Estimates, from a fitted model

For each compound: ML-estimated band gap E_g [eV]; ML-estimated mean atomic volume [Å³ per atom]; ML-estimated volume modulus [GPa]
KGdGeO$_4$, 5.24 15.41 76
Bi$_3$ISe$_4$, 0.79 29.9 30.8
CsYbGeO4, 4.02 16.52 70
LuAgI$_4$, 3.30 36.6 17.0
Cs$_{0.92}$Rb$_{0.08}$SbS$_2$O$_8$, 4.63 16.15 21.0
Ba$_3$Zr$_2$Se$_7$, 0.85 29.5 56
Mg$_{0.998}$Er$_{0.002}$O, 7.73 9.30 162
KBaB$_5$S$_9$, 3.05 21.6 22.4
Al$_{0.4}$In$_{0.6}$Sb, 0.92 31.8 51
PrZnAsO$_{0.95}$Cl$_{0.05}$, 1.77 18.73 80
Ca$_2$SiSe$_4$, 2.82 27.1 40.0
FeP4BrO4, 2.43 18.36 29.6
Zn$_{0.1}$Mg$_{0.9}$S, 4.75 17.69 76
Ru$_2$Pb$_5$W$_3$O$_{19}$, 1.95 14.29 77
Tl2CoSiS4, 1.99 23.7 34.4
Nb3Br0.85H0.15Cl6, 1.13 22.9 29.8
KErSe$_{1.99}$S$_{0.01}$, 3.18 28.2 41.0
Si2MoSe6, 1.16 24.2 27.3
MgO$_3$Sn, 4.58 11.13 163
ScCuTe2 (I-42d), 0.81 26.3 46.1
NaCeSe$_2$, 2.19 27.6 39.9
CaGa2GeSe6, 2.34 25.3 38.9
MnLu2Ti3O10, 2.21 11.33 182
Bi$_{1.5}$Al$_{0.5}$S$_2$O, 1.22 20.2 66